monoclinic Ba2AgGaS4 [#14], (100) slab by ML-r2SCAN+rVV10 => ionization potential 5.12 eV
hexagonal CaPd6Bi4 [#187] by ML-DFT (r2SCAN) => plasma frequency 3.60 eV